Surrogate-model predictions for possibly hypothetical materials:

According to ML-HSE06, on the structure from r2SCAN, PbGdGaCoO<sub>6</sub> (space group #4) has a HSE06 electronic dielectric constant of 5.04.
At the ML-r²SCAN level, GeV<sub>2</sub>O<sub>6</sub> (space group #148) shows an ε<sub>∞</sub> (r2SCAN) of 6.52.
At the ML-r²SCAN level, H<sub>7</sub>C<sub>4</sub>O<sub>5</sub> (space group #2) shows a high-frequency relative permittivity of 2.57.
At the ML-r²SCAN level, the sodium silver scandium oxide NaAgSc<sub>2</sub>O<sub>4</sub> (space group #194) shows an ε<sub>∞</sub> (r2SCAN) of 4.30.